Estimates, from a fitted model

Columns: ML-estimated thermal conductivity [W/(m K)]; ML-estimated Debye temperature [K]; ML-estimated atomic volume Ω [Å³]; ML-estimated rigidity modulus [GPa]
Fd-3m NbSiTlS6: 0.98, 212, 24.0, 13.9
Ti1.007S1.96O0.04: 5.1, 329, 19.13, 28.3
Zn3In2Te6: 2.01, 188, 31.0, 17.9
LiY0.21Lu0.79F4: 3.80, 369, 11.67, 35.4
CoZn3Se4: 3.89, 263, 22.5, 25.7
InTlTe3: 0.445, 137, 33.8, 11.4
ordered Sn0.5Ge0.5Cl3: 0.75, 167, 28.3, 7.5
P-62m Ba8S: 0.73, 97.8, 59.9, 4.93
YbZn2Bi2: 1.92, 164, 27.3, 19.4
GaBiS3: 0.99, 217, 24.2, 18.6
ordered Sn0.5Si0.5O2 (I4_1/amd): 16.5, 618, 10.84, 95
LiTlS2: 2.31, 217, 23.2, 14.7
Al2Ni5As6: 16.9, 336, 15.19, 49.7
Tl2.76Rb0.24AgTe2: 0.290, 111, 31.0, 10.2
OsCl4: 2.61, 147, 24.5, 8.1
K2BaAs2O7: 1.61, 307, 16.40, 22.6
HgSnAs2: 2.86, 202, 27.5, 24.5
BaAsO3F: 1.96, 310, 15.72, 27.5
I-42d Cu0.5225Ni0.0275Ag0.4Te2Ir: 2.66, 162, 23.3, 21.4
Te0.2Se0.8: 1.23, 157, 27.8, 12.2
Cmc2_1 Sr2MgP2: 1.98, 325, 26.8, 29.3
CsPSe3: 0.78, 121, 32.9, 5.6
Sr3Y2SeO9: 2.24, 478, 13.83, 70
PdTi2O5: 5.5, 508, 11.36, 64